Crystal, Space group, Functional, Hole mass (in the ab plane) [m_e]
trigonal AgNaCeCl6, No. 163, ML-r2SCAN+rVV10, 7.7
Rb3CaCd2F9, P-3m1, ML-DFT (r2SCAN), 2.03